Estimates, from a fitted model

For each compound: ML-estimated band gap E_g [eV]; ML-estimated volume per atom [Å³]; ML-estimated thermal conductivity [W/(cm K)]; ML-estimated formation enthalpy [eV/atom]
strontium tin bismuth selenide Sr3Sn0.25Bi2.75Se8 = 0.84, 29, 0.0060, -1.1
Cs3Sb1.2Lu0.8Cl9 = 3.44, 33, 0.00354, -1.9
silver titanium vanadium oxide AgTiVO5 = 2.16, 12.5, 0.0142, -2.3
C6H10N0.6F2.4O = 5.53, 8.9, 0.0211, -0.50
Ge2Bi2Te2S3 = 0.59, 26, 0.0061, -0.33
silver mercury sulfide Ag2Hg3S4 = 1.78, 23, 0.00466, -0.21
K2SI6 (P21/c) = 1.56, 39, 0.0061, -0.64
LiLuSi2Se6 = 2.30, 24, 0.0127, -1.1
Mg2C2Se2S3 = 3.06, 20, 0.0316, -0.60
LuB0.9Fe0.1O3 = 3.57, 11.2, 0.055, -3.3
Ba6Al0.8SnGa1.2Se11 = 2.04, 30, 0.0061, -1.7
In4Bi2Hg2Se11 = 1.34, 27, 0.00489, -0.44
Cd4Sb2Br3 = 1.87, 30, 0.0074, -0.56
yttrium aluminum sulfide Y1.6Al0.4S3 = 2.97, 22, 0.0166, -2.2
CdI1.94Br0.06 = 3.51, 36, 0.0073, -0.72
Zn2TeSe = 2.23, 25, 0.069, -0.72